Estimated by a model fitted to DFT

* HfO2 (Pca21), Mg on Hf's site next to Te on O's site: ML-HSE (remark: shallow levels aren't counted) transition level above valence band (+4/+2) 1.54 eV